Machine-learning estimates, not calculations

Compound & Method & Remark & Ideal work of separation [J m-2] \\
\hline
R-3m B(10-11) on R-3 ZnTiO3(0001) & surrogate r2SCAN+rVV10 & - & 3.09 \\
gallium phosphate (011̄2)/palladium(001) interface & surrogate r2SCAN+rVV10 & this method failed a lab check: a work of adhesion's change between two substrates & 0.98 \\
hexagonal zirconium diboride (0001)/tetragonal iron platinum (001) & surrogate r2SCAN+rVV10 & - & 5.65 \\
orthorhombic Pd₃S(111)/tetragonal MnPd(110) & surrogate r2SCAN+rVV10 & - & 2.89 \\